Machine-learning estimates, not calculations

ML-HSE06 gives the Mg-Mg pair (Mg_Al–Mg_Al) in alpha-alumina a binding energy of the complex (n-type limit, EF = Ec, isolated defects minus complex) of -0.51 eV.
estimated HSE06 gives the Sn-N pair (Sn_Hf–Nᵢ) in monoclinic hafnium oxide (P2₁/c) (remark: shallow levels aren't counted) a (+3/+2) triple donor level above the valence band of 1.19 eV.
surrogate r2SCAN predicts that migration of the Re interstitial in orthorhombic disilicon dinitride oxide (charge state +2) has a migration barrier of 0.92 eV.
ML-estimated HSE06 predicts that the Lu-Sr pair (Lu_In–Sr_In) in bixbyite indium oxide (Ia3̄) (remark: shallow levels aren't counted) has a (+1/0) donor level above the valence band of 0.44 eV.
ML-estimated HSE06 predicts that La on Zr's site next to Mn on Zr's site in HfZrO4 (Pc) (an ordered alloy) has a binding energy of the complex (La_Zr′ + Mn_Zr′′ → (La_Zr–Mn_Zr)′′′, isolated defects minus complex) of -0.11 eV.
ML-predicted HSE06 predicts that Y on Sn's site next to interstitial N in α-SnO (P4/nmm) (remark: shallow levels aren't counted) has a (+2/0) transition level above the valence band of 0.01 eV.
ML-estimated HSE06 gives the B-Cu pair (B_In–Cu_In) in zincblende indium phosphide (F4̄3m) a binding energy of the complex (n-type limit, EF = Ec, isolated defects minus complex) of -0.03 eV.
surrogate r2SCAN predicts that V_Ga-mediated Zr_Ga diffusion in wurtzite gallium nitride (charge state -2) has a migration barrier of 2.39 eV.
surrogate HSE06 predicts that the Zn-vacancy pair (Zn_Se–V_Zn) in zincblende zinc selenide has a binding energy of the complex (Zn_Se•• + V_Zn× → (Zn_Se–V_Zn)••, isolated defects minus complex) of 3.18 eV.
ML-estimated HSE06 predicts that the Mn-F pair (Mn_Zr–Fᵢ) in monoclinic zirconia (remark: shallow levels aren't counted) has a (+1/0) donor level above the valence band of 0.87 eV.
estimated HSE06 predicts that Pd on C's site next to a vacancy of C in C (Fd-3m) (remark: shallow levels aren't counted) has a (0/-1) acceptor level above the valence band of 2.08 eV.
ML-estimated r2SCAN predicts that migration of the Br interstitial in rhombohedral lanthanum aluminate (charge state +1) has a migration barrier of 1.46 eV.